# Values estimated by a neural network for real and hypothetical materials (not calculations)

formula & functional & remark & work per unit area to separate the interface into two free surfaces [J/m²] \\
\hline
Nb3Pt (100)/FeSe2 (001) interface, coincidence cell 3 & ML-r2SCAN+rVV10 & this method failed a lab check & 3.17 \\